* V2Al3YO11 [P3_121]: ML-r²SCAN, quasi-harmonic to first order mean linear thermal expansion at 300 K by r2SCAN 4 10⁻⁶/K
* TlGaSe2 (thallium gallium selenide) [C2/c]: ML-r2SCAN mean linear thermal expansion at 300 K 22 ppm/K
* La3Co7Si16IrAu15 [Pc]: ML-r²SCAN, quasi-harmonic to first order mean linear thermal expansion at 300 K by r2SCAN 11 10⁻⁶/K
* Al4Ge3 [P-4]: ML-r²SCAN, quasi-harmonic to first order mean linear thermal expansion at 300 K by r2SCAN 8 10⁻⁶/K
* TiNbAl2 [I4/mmm]: ML-r²SCAN, quasi-harmonic to first order mean linear thermal expansion at 300 K by r2SCAN 8 10⁻⁶/K
* Al14Ge3Sb7P7 [P-1]: ML-r2SCAN mean linear thermal expansion at 300 K 5 ppm/K
* W2GdS2 [I4/mmm]: ML-r²SCAN, quasi-harmonic to first order mean linear thermal expansion at 300 K by r2SCAN 9 10⁻⁶/K
* NiFe2K [Cmcm]: ML-r²SCAN, quasi-harmonic to first order mean linear thermal expansion at 300 K by r2SCAN 20 10⁻⁶/K
* SnTi7Ca7BaO24 [I4mm]: ML-r²SCAN, quasi-harmonic to first order mean linear thermal expansion at 300 K by r2SCAN 10 10⁻⁶/K
* AgCrS2 (silver chromium disulfide) [P2_1/c]: ML-r2SCAN mean linear thermal expansion at 300 K 11 ppm/K
* WInO3 [Pn-3]: ML-r2SCAN mean linear thermal expansion at 300 K 5 ppm/K
* GeS2 (germanium(IV) sulfide) [Fd-3m]: ML-r2SCAN mean linear thermal expansion at 300 K 12 ppm/K
* Y2SrSe3 [P-3m1]: ML-r²SCAN, quasi-harmonic to first order mean linear thermal expansion at 300 K by r2SCAN 13 10⁻⁶/K
* CaAuZn2Ga [Imm2]: ML-r2SCAN mean linear thermal expansion at 300 K 18 ppm/K
* V8CrMo3C10 [C2/m]: ML-r2SCAN mean linear thermal expansion at 300 K 6 ppm/K
* La3YSi4Pd6 [P4mm]: ML-r²SCAN, quasi-harmonic to first order mean linear thermal expansion at 300 K by r2SCAN 12 10⁻⁶/K